Surrogate-model predictions

- hexagonal InN(10-10) grown on trigonal BaZnO2(10-10): ML-r2SCAN+rVV10 interfacial work of separation 1.7 J/m^2
- film of Sr(001) on Al-terminated Ti2AlC(0001) (211 MAX type): ML-r2SCAN+rVV10 (remark: this method has passed no lab check, and failed one on pairs that react) interfacial work of separation 1.2 J/m^2
- cubic ScSe(100) grown on rhombohedral Ni3Se2(10-11): ML-r2SCAN+rVV10 interfacial work of separation 1.3 J/m^2
- α-GaGeTe(0001) grown on cubic GeTe(111): ML-r2SCAN+rVV10 interfacial work of separation 0.4 J/m^2